Neural-network predictions for possibly hypothetical materials (not simulated directly)

## BaRaMg2Mn2Te6 (P2_1/m)
ML-r2SCAN+rVV10 results
vibrational free energy at 50 K: 20 meV per atom

## ZnNiSi (Pnma)
ML-r2SCAN+rVV10 results
largest site-resolved magnetic moment: 0.20 μB

## Sr6GaCo2 (C2/m)
ML-r2SCAN+rVV10 results
log-log slope of magnetic moment versus volume: 0.5

## Tb3Zr3NbN8 (R-3m)
ML-r2SCAN meta-GGA results
Poisson ratio (ν): 0.21

## In2SiTe (I-42d)
ML-HSE06 hybrid DFT results
index of refraction: 3.4

## CaYRuSi2 (I-4m2)
ML-r2SCAN meta-GGA results
mean ε2 over 800–2500 nm (interband only, no Drude term): 22

## Cs3K2Li5Mo5O20 (Cc)
ML-r2SCAN meta-GGA results
frequency of the highest polar LO mode: 959 cm⁻¹

## CdCrO4 (cadmium chromate) (I4_1/a), at 300 kelvin
ML-r2SCAN meta-GGA results
thermal diffusivity of the lattice: 0.7 mm²/s

## Pd2Co8Zn (Amm2)
ML-r2SCAN meta-GGA results
R(550 nm): 65 %

## Ba2Pd4CIn3 (P-4m2)
ML-r2SCAN meta-GGA results
R(650 nm): 61 %

## Y2Pt5Si2 (P4/mmm)
ML-r2SCAN meta-GGA results
R(650 nm): 60 %

## BaY2ZrS6 (C2/m), neutral vacancy on the S sublattice
ML-r2SCAN+rVV10 results
vacancy-induced Δμ_tot: 0.01 μB

## Cu2AlSnTe4 (I-42m)
ML-r2SCAN+rVV10 results
interband imaginary permittivity ε″ at 1 eV: 4.2

## GaPO3Se (P1)
ML-r2SCAN shifted to the HSE06 gap results
ideal solar conversion efficiency of a 0.5 micron thick PV cell without phonon-assisted absorption: 0 %

## Rh3N8 (C2/m)
ML-r2SCAN meta-GGA results
sound velocity vT (shear mode): 3.4 km/s

## Ba2ZrTiGe4O14 (C2)
ML-r2SCAN meta-GGA results
frequency of the most intense IR-active phonon: 645 cm⁻¹

## Ni3ZnGa2 (P-6m2)
ML-r2SCAN meta-GGA results
net magnetization: 0.00 μB per atom

## Co4O (Pmmm)
ML-r2SCAN meta-GGA results
luminous transmittance of a 10 nm thick film: 23 %

## CoTa3(AsO4)6 (P1)
ML-r2SCAN+U shifted to the HSE06 gap results
E_onset (direct absorption, α = 1/μm): 3.9 eV

## YAlTe3 (Cmc2_1)
ML-r2SCAN+rVV10 results
isochoric specific heat capacity (298 K): 0.24 kJ/(kg K)

## Ca2Pt3CuGe4 (P-4m2)
ML-r2SCAN meta-GGA results
Debye velocity: 2.0 km/s

## KNa8Br (R3m)
ML-optB86b-vdW results
density ρ: 1.5 g/cm^3

## C12H18CdN10O10As2 (P-1)
ML-r2SCAN+rVV10 results
density ρ: 2.2 g/cm^3

## interface between Be(0001) and ZrO2(−111) (baddeleyite structure)
ML-r2SCAN+rVV10 results
metal–substrate distance: 1.5 Å